Ni4Rh (I4/mmm, #139) was studied in ML-DFT-r2SCAN, where its incompressibility equals 221 GPa.

Within ML-DFT-r2SCAN, Ca47NiTi16O16 (I4/mmm, #139) is found to have an incompressibility of 50 GPa.

Gd4Y2O9 (P21/c, #14) was studied in ML-DFT-r2SCAN, where its incompressibility equals 139 GPa.

Within ML-DFT-r2SCAN, Tb2YN (P-3m1, #164) is found to have an incompressibility of 67 GPa.

Within ML-r²SCAN+U, Ni16USi7O32 (P-43m, #215) is found to have an incompressibility of 196 GPa.

Within ML-DFT-r2SCAN, Y5Al4In3RhAu2 (P4/mmm) is found to have an incompressibility of 85 GPa.

Within ML-r²SCAN+U, CsV2P5O16 (Pc, #7) is found to have an incompressibility of 54 GPa.

Within ML-DFT-r2SCAN, Y3ScZn (Cmcm, #63) is found to have an incompressibility of 49 GPa.

Within ML-r²SCAN+rVV10, Sc5Se2S6 (P4332, #212) is found to have an incompressibility of 55 GPa.

Within ML-r²SCAN+rVV10, Al3Ti (titanium trialuminide) (Fm-3m, #225) is found to have an incompressibility of 110 GPa.

Zn2Ag2Au9O3F21 (P-1, #2) was studied in ML-DFT-r2SCAN, where its incompressibility equals 42 GPa.

PdPtCuGa (R3m) was studied in ML-DFT-r2SCAN, where its incompressibility equals 183 GPa.

Within ML-r²SCAN+U+rVV10, Nb5Ni3Sn2O21 (I4/mmm, #139) is found to have an incompressibility of 201 GPa.

Within ML-DFT-r2SCAN, Mn2Ni2GaGe3 (C2/m, #12) is found to have an incompressibility of 109 GPa.

Y4CoAu3Sb4 (P-43m, #215) was studied in ML-r²SCAN+rVV10, where its incompressibility equals 92 GPa.

Within ML-DFT-r2SCAN, MgIn14Bi (Fm-3m, #225) is found to have an incompressibility of 40 GPa.